# A fitted model's guesses for materials that may not exist (not simulated directly)

Calculations on a (40-1) slab of monoclinic Ba2La2O5 (C2/m, monoclinic) (from the bulk band edges) with ML-hybrid DFT (HSE06) yield an ionization energy of 4.5 eV.
With ML-DFT (r2SCAN), we obtain for triclinic SrBiPO5 (P-1, triclinic) (at 300 K) an isotopically pure lattice thermal conductivity of 2.4 W/(m K).
Calculations on orthorhombic BaTiO3(100)/rhombohedral CaPdF6(01-12) with ML-r2SCAN+rVV10 (remark: this method failed a lab check) yield a work of separation of 1.1 J/m².
With ML-DFT (r2SCAN), we obtain for a neutral vacant O site (Vac(O)) in orthorhombic Bi2W3O12 (Pbcn, orthorhombic) (O-rich) a formation energy of 4.4 eV.
With ML-hybrid DFT (HSE06), we obtain for orthorhombic MoI3 (molybdenum triiodide) (Pmmn, orthorhombic) an estimated band gap of 2.4 eV.
With ML-DFT (r2SCAN), we obtain for monoclinic Li4PtGeO6 (C2, monoclinic) a mean linear thermal expansion at 300 K of 16 ppm/K.
Calculations on YNiC (P42/mmc) with ML-r2SCAN, quasi-harmonic to first order yield a mean linear thermal expansion at 300 K by r2SCAN of 7 10⁻⁶/K.
With ML-r2SCAN with HSE06's shift, we obtain for melt-quenched amorphous Al-Ca-Si-O (cation ratio Al:Ca:Si = 50:30:20) (remark: a learned potential made the glass; this method failed a lab check) an estimated Tauc gap of 5.9 eV.
Calculations on In(101) bonded to monazite-type LaPO4(010) with ML-r2SCAN+rVV10 with HSE06 band edges yield an electron barrier of 3.2 eV.
With ML-DFT (r2SCAN), we obtain for tetragonal SmNbOs2 (P4/mmm, tetragonal) (remark: 4f levels left out) an estimated band gap of 0.0 eV.
Calculations on monoclinic La2Ni2I (C2/m, monoclinic) with ML-r2SCAN+rVV10 yield a plasma frequency of 2.0 eV.
With ML-r2SCAN+rVV10, we obtain for orthorhombic V2C(110)/tetragonal Na2HgO2(110) (remark: this method failed a lab check) a work of separation of 4.5 J/m².